Machine-learned estimates follow: all values approximate what the named method would give, and none is a calculation or measurement. Some random noise has been added.

Entry for the Pd_Ge substitutional defect and Ca on the Si sublattice on neighbouring sites in SiGe: surrogate HSE06 pair binding energy (neutral charge states, negative if unbound) = 1.86 eV.
As for the nearest-neighbour configuration of substitutional Ru and As on a host lattice site in Si, the pair stabilization energy (energy saved by combining two neutral defects into a neutral complex) with surrogate HSE06 comes out at 1.59 eV.
The surrogate HSE06 value of the binding energy (separated minus paired, all defects neutral) for C at an interstitial site and an extra Ta atom between lattice sites in adjacent positions in the germanium lattice is 2.0 eV.
Note that the surrogate HSE06 binding energy (energy released when two neutral defects form a neutral pair) for a defect pair in germanium with interstitial F next to the Cd_Ge substitutional defect is 1.1 eV.
The surrogate HSE06 pair dissociation energy (energy needed to split the neutral pair into isolated neutral defects) for the nearest-neighbour configuration of Ru at an interstitial site and substitutional Al in silicon is 1.5 eV.
Modelling a single Au interstitial in the first coordination shell of a vacant Si site in SiGe, ordered as zinc blende (the real alloy is random) with surrogate HSE06, one finds that the defect binding energy (pair and separate parts all uncharged, positive means bound) is about 3.37 eV.
Next is a defect pair in Ge (Fd-3m) with the Ni_i defect next to substitutional vanadium on the Ge site, where surrogate HSE06 puts the neutral-pair binding energy (positive when the pair is more stable than its separate neutral parts) at about 0.8 eV.
Within surrogate HSE06, the neutral binding energy (referenced to the two isolated neutral defects, positive if pairing is favoured) for one Mn atom in an interstitial position and a substitutional Ga atom on neighbouring sites in Ge (Fd-3m) comes to about 1.5 eV.
For a system consisting of the 1NN complex of one Fe atom in place of a host Si atom with interstitial Ag in Si (Fd-3m), the surrogate HSE06 association energy (energy released on pairing, with all species neutral) is 2.5 eV.
We consider silicon containing one As atom in place of a host Si atom and one W atom in an interstitial position as nearest neighbours, for which the surrogate HSE06 defect-pair binding energy (all species neutral, positive for attraction) is 0.06 eV.
Estimated complex binding energy (sum of the two neutral formation energies minus that of the neutral pair) for SiGe (F-43m) containing the Co-on-Ge substitution and an extra Pt atom between lattice sites as nearest neighbours (surrogate HSE06): about 2.0 eV.
If you need the interstitial-to-cluster binding energy for interstitial Pd added to a vacant site bordered by two P in substitutional positions in Si (remark: all defects neutral), surrogate HSE06 gives 3.8 eV.
We report the surrogate HSE06 capture energy (drop in energy on adding one neutral interstitial to the neutral cluster) for an extra Hf atom between lattice sites attached to a vacancy with three Bi on neighbouring lattice sites in Ge (Fd-3m) as 1.3 eV.
The surrogate HSE06 functional places the pair binding strength (energy by which the neutral pair lies below its separate neutral constituents) for the Fe-on-Si substitution adjacent to a single Ga atom replacing Si in SiGe (F-43m) at about 0.5 eV.
